Machine-learning estimates, not calculations

At the surrogate r2SCAN+rVV10 level, Mo(100)/YZn(100) shows a work of separation (WoS) of 3.8 J/m2.
According to surrogate r2SCAN+rVV10, SrPd2(111)/Ca(100) has a work of separation (WoS) of 1.7 J/m2.
At the surrogate r2SCAN+rVV10 level, Pb(111)/AlB2-type YSi2(11-20) shows a work of separation (WoS) of 1 J/m2.
At the surrogate r2SCAN+rVV10 level, P63/mmc Na3As(10-10) on P-3m1 Nd2O3(0001) shows a work of separation (WoS) of 0.5 J/m2.
According to surrogate r2SCAN+rVV10, Nb2GaC(10-10)/MgCN2(01-12) (remark: this method failed a lab check: work of separation) has a work of separation (WoS) of 0.6 J/m2.
According to surrogate r2SCAN+rVV10, Ti3Al(10-10)/La4Ti3O12(01-12) (remark: this method failed a lab check: work of separation) has a work of separation (WoS) of 2.2 J/m2.
At the surrogate r2SCAN+rVV10 level, Na(100)/TiN(100) shows a work of separation (WoS) of 0.6 J/m2.
At the surrogate r2SCAN+rVV10 level, YNiSb(110)/ZnF2(100) shows a work of separation (WoS) of 1.6 J/m2.
According to surrogate r2SCAN+rVV10, F-43m BP(100) on Fm-3m CdO(100) has a work of separation (WoS) of 2.4 J/m2.
At the surrogate r2SCAN+rVV10 level, Sr(001) on YB-ended YB2(11−21) (aluminium diboride structure) (remark: this method has passed no lab check, and failed one on pairs that react) shows an interfacial cleavage energy of 1.6 J/m2.
According to surrogate r2SCAN+rVV10, Zr2Ni(211)/V(100) has a work of separation (WoS) of 4.2 J/m2.
At the surrogate r2SCAN+rVV10 level, W2C(010)/ZnO2H2(001) (remark: this method failed a lab check: work of separation) shows a work of separation (WoS) of 2.4 J/m2.
According to surrogate r2SCAN+rVV10, I41/amd Sn(101) on Fm-3m HgPo(100) has a work of separation (WoS) of 0.9 J/m2.
At the surrogate r2SCAN+rVV10 level, Sc(0001) in contact with Si3N4(10−10) (β-silicon nitride type) (remark: this method failed its lab check) shows an interfacial cleavage energy of 3.1 J/m2.
According to surrogate r2SCAN+rVV10, Cs2PtC2(10-10)/Mg3P2O8(011) has a work of separation (WoS) of 0.3 J/m2.
At the surrogate r2SCAN+rVV10 level, Ti2GaC(0001)/BaSrTi2O6(100) [perovskite (110)] (remark: this method failed a lab check: work of separation) shows a work of separation (WoS) of 2.8 J/m2.
According to surrogate r2SCAN+rVV10, V2GaC(10-10)/Ba2ZrS4(110) (remark: this method failed a lab check: work of separation) has a work of separation (WoS) of 0.9 J/m2.
At the surrogate r2SCAN+rVV10 level, Cu2WS4(001)/RbCl(100) shows a work of separation (WoS) of 0.2 J/m2.
At the surrogate r2SCAN+rVV10 level, Fm-3m BaO(100) on F-43m CuCl(110) shows a work of separation (WoS) of 0.4 J/m2.
According to surrogate r2SCAN+rVV10, In(001)/AgTcO4(001) (remark: this method failed a lab check: work of separation) has a work of separation (WoS) of 0.7 J/m2.
At the surrogate r2SCAN+rVV10 level, AuSn4(110)/Ba2NF(01-12) (remark: this method failed a lab check: work of separation) shows a work of separation (WoS) of 1.4 J/m2.
According to surrogate r2SCAN+rVV10, Nb3Te4(10-10)/RbIO3(11-20) (remark: this method failed a lab check: work of separation) has a work of separation (WoS) of 1.4 J/m2.
According to surrogate r2SCAN+rVV10, Si2N2O(110)/SnS(100) has a work of separation (WoS) of 0.8 J/m2.
At the surrogate r2SCAN+rVV10 level, Im-3m Fe(110) on I4/mmm Pr2O2Te(101) (remark: this method failed a lab check: work of separation) shows a work of separation (WoS) of 1.3 J/m2.
According to surrogate r2SCAN+rVV10, HfTe3(001)/Rh(110) has a work of separation (WoS) of 2.3 J/m2.
At the surrogate r2SCAN+rVV10 level, AgMg(110) in contact with anti-CdI2-type Ta2C(01−12) (remark: this method has passed no lab check, and failed one on pairs that react) shows an interfacial cleavage energy of 2.4 J/m2.
According to surrogate r2SCAN+rVV10, PtSb(10-10)/bcc W(110) has a work of separation (WoS) of 2.8 J/m2.
At the surrogate r2SCAN+rVV10 level, Ag(110)/YGa2(10-11) shows a work of separation (WoS) of 2.1 J/m2.
According to surrogate r2SCAN+rVV10, Mn2Au(001)/PtCoO2(0001) has a work of separation (WoS) of 5.4 J/m2.
According to surrogate r2SCAN+rVV10, Y5Ge3(0001)/Au(111) has a work of separation (WoS) of 3.1 J/m2.
At the surrogate r2SCAN+rVV10 level, TiC(100)/BaPd(010) shows a work of separation (WoS) of 1.1 J/m2.
According to surrogate r2SCAN+rVV10, HoMg(100)/Ca4Bi2O(001) (remark: this method failed a lab check: work of separation) has a work of separation (WoS) of 1 J/m2.